Surrogate-model predictions

ML-estimated r2SCAN+rVV10 run on P6/mmm TiB2(10-12) on Cmcm TaB(001) finished: work of separation per unit area = 4.26 J/m2
ML-estimated r2SCAN+rVV10 run on ScGe(111)/SrAgP(10-10) (remark: this method failed a lab check: work of separation) finished: work of separation per unit area = 1.01 J/m2
ML-estimated r2SCAN+rVV10 run on Fm-3m NaF(100) on I4/mcm TlInTe2(211) finished: work of separation per unit area = 0.32 J/m2
ML-estimated r2SCAN+rVV10 run on CuAu3(100)/MgF2(110) (remark: this method failed a lab check: work of separation) finished: work of separation per unit area = 0.55 J/m2
ML-estimated r2SCAN+rVV10 run on SrGa4(101)/WSi2(101) finished: work of separation per unit area = 2.34 J/m2
ML-estimated r2SCAN+rVV10 run on Cr3Si(110)/LuVO4(100) (remark: this method failed a lab check: work of separation) finished: work of separation per unit area = 2.34 J/m2
ML-estimated r2SCAN+rVV10 run on Fm-3m GeTe(110) on F-43m ThNiSn(110) finished: work of separation per unit area = 1.63 J/m2
ML-estimated r2SCAN+rVV10 run on Bi(0001)/VC(110) interface (remark: this method has passed no lab check, and failed one on pairs that react) finished: interface separation energy = 1.4 J/m2
ML-estimated r2SCAN+rVV10 run on P-3m1 PdTe2(0001) on Cmcm NbB(111) finished: work of separation per unit area = 2.05 J/m2
ML-estimated r2SCAN+rVV10 run on TmMg(100)/rhombohedral MoS2(0001) (remark: this method failed a lab check: work of separation) finished: work of separation per unit area = 1.89 J/m2
ML-estimated r2SCAN+rVV10 run on Pnma CoB(110) on Ia-3 La2O3(110) (remark: this method failed a lab check: work of separation) finished: work of separation per unit area = 2.14 J/m2
ML-estimated r2SCAN+rVV10 run on PtTe(0001)/CsICl2(12-32) (remark: this method failed a lab check: work of separation) finished: work of separation per unit area = 0.21 J/m2